ML estimates:

When a (010) slab of Cs2Li2GeSe4 [#72] is calculated with ML-r²SCAN, the surface energy is 0.20 J/m².

We ran ML-r2SCAN+rVV10 on the (111) surface of Y3NiSn3 [C2/m] and found that its surface energy is 1.21 J/m².